Calculated results with some random noise added

| compound | space group | case | method | result |
|---|---|---|---|---|
| beta-silicon nitride | - | Ti–vacancy complex (Ti<sub>Si</sub>–V<sub>N</sub>) | approximate HSE06 | E<sub>b</sub> (positive means attraction) for Ti<sub>Si</sub>′ + V<sub>N</sub>′′ → (Ti<sub>Si</sub>-V<sub>N</sub>)′′′ 1.41 eV |
| copper | Fm-3m | O<sub>i</sub> diffusion, fcc | approximate r2SCAN | E<sub>m</sub> (3D) 0.66 eV |